# Learned estimates of DFT results (not first-principles results)

According to ML-r2SCAN, the dilute limit of Sc doping in Mn (elemental manganese) (I-43m) has a heat of solution ΔH<sub>sol</sub> from the pure element of -0.26 eV.

At the ML-r2SCAN level, the dilute limit of Ta doping in Ti (titanium) (P6<sub>3</sub>/mmc) shows a heat of solution ΔH<sub>sol</sub> from the pure element of 0.33 eV.